Surrogate-model predictions

ML-predicted HSE06 gives a Cr_i interstitial beside Zr on the Al site in rhombohedral perovskite LaAlO3 a binding energy (positive if they attract) (Zr_Al(+1) + Cr_i(+4) → Zr_Al–Cr_i(+5)) of -0.49 eV.
ML-HSE06 gives a Sc_Si substitution next to a Li atom at an interstitial site in α-quartz SiO2 (space group P3221) (remark: shallow levels aren't counted) an energy of the 0/-2 transition above the valence band top of 7.45 eV.
ML-estimated HSE06 predicts that substitutional F on the O site next to one N atom in an interstitial position in monoclinic ZrO2 (space group P21/c) has an energy released by the reaction F_O(+1) + N_i(+3) → F_O–N_i(+4) of -0.25 eV.
surrogate HSE06 gives As on Hf's site next to Y on Hf's site in polar orthorhombic HfO2 a pair binding energy for a Fermi level at the host's own trapped hole's level of 0.26 eV.
surrogate HSE06 gives Mo at a site normally held by Ga immediately neighbouring Hf substituting for Ga in wurtzite GaN (space group P63mc) a binding energy associated with Hf_Ga(+1) + Mo_Ga(+2) → Hf_Ga–Mo_Ga(+3) of -0.78 eV.
ML-estimated HSE06 predicts that the La_Hf-Be_i pair in HfZrO4 (space group Pc) (an ordered alloy) has a binding energy of the pair in charge state +1 of 0.49 eV.
ML-predicted HSE06 gives the Mg monovacancy and substitutional C on the O site on neighbouring sites in rock-salt MgO (remark: shallow levels aren't counted) a +2/+1 thermodynamic level (from VBM) of 2.25 eV.
estimated HSE06 predicts that the F_As-Se_As pair in zinc-blende GaAs (space group F-43m) (remark: shallow levels aren't counted) has a ε(+3/+1) referenced to the valence band edge of 0.33 eV.
estimated HSE06 predicts that Li on Si's site next to interstitial vanadium (V, which isn't a vacancy) in diamond cubic Si (space group Fd-3m) (remark: shallow levels aren't counted) has a charge-state transition level (0/-) referenced to the VBM of 1.07 eV.
surrogate HSE06 predicts that a K atom occupying a Zn site next to Mg on the Ga site in InGaZnO4 (space group P2/m) (an ordered alloy) (remark: shallow levels aren't counted) has a thermodynamic +2/+1 level above the valence band of 0.09 eV.
estimated r2SCAN gives interstitial Ga atoms in the +1 charge state in ZnO (wurtzite) a migration enthalpy of 0.94 eV.
surrogate HSE06 predicts that O on N's site next to Sc on Si's site in orthorhombic Si2N2O has a binding energy (positive if they attract) (Fermi level at the valence band's top) of 1.1 eV.
estimated HSE06 predicts that the La_Si-W_C complex in 4H-SiC has a neutral-state association energy of 2.56 eV.
estimated r2SCAN predicts that interstitial Mn diffusion in InP (space group F-43m) (zinc-blende, charge +3) has a migration barrier of 1.16 eV.
ML-HSE06 predicts that a complex of a silicon atom occupying a carbon site and tin in place of one carbon atom in diamond has a binding energy of the complex formed via Si_C(0) + Sn_C(0) → Si_C–Sn_C(0) of -3.18 eV.
surrogate HSE06 predicts that substitutional Cu on the Ga site directly beside interstitial Li in zinc-blende GaP (remark: shallow levels aren't counted) has a ε(0/-1) above the valence band maximum of 0.32 eV.
estimated HSE06 predicts that B on In's site next to interstitial H in In0.5Ga0.5As, with In and Ga in alternate (001) planes (the real alloy is mostly random) has a binding energy, neutral complex from neutral partners of 0.58 eV.
estimated HSE06 predicts that the nearest-neighbour configuration of substitutional Y on the Al site and one Se atom in place of a host O atom in α-Al2O3 (remark: shallow levels aren't counted) has a ε(+1/0) − E_V of 2.16 eV.
ML-predicted r2SCAN predicts that He in interstitial configuration in TiC (space group Fm-3m) (rock-salt) has a hopping barrier for long-range diffusion of 0.97 eV.
ML-HSE06 predicts that scandium replacing an aluminum atom beside beryllium at an aluminum site in wurtzite AlN (space group P63mc) has a E_B (neutral) of 0.12 eV.
surrogate HSE06 gives Li on Si's site next to Si on N's site in β-Si3N4 (space group P63/m) a defect-pair binding energy for Li_Si(+1) + Si_N(+2) → Li_Si–Si_N(+3) of 8.53 eV.
ML-predicted HSE06 gives Lu occupying one Be site in the first coordination shell of the V_Be defect in wurtzite BeO a binding energy (positive if they attract) (Lu_Be(+1) + v_Be(0) → Lu_Be–v_Be(+1)) of 1.5 eV.
estimated HSE06 gives the Fe_i defect paired with one Li atom in place of a host Ga atom at nearest-neighbour distance in monoclinic Ga2O3 a pair binding energy at total charge +2 of 1.61 eV.
surrogate HSE06 gives Zn on Ge's site next to interstitial O in diamond-cubic Ge (space group Fd-3m) a binding energy (positive if they attract) (Zn_Ge(-2) + O_i(0) + 2 h⁺ → Zn_Ge–O_i(0)) of 0.21 eV.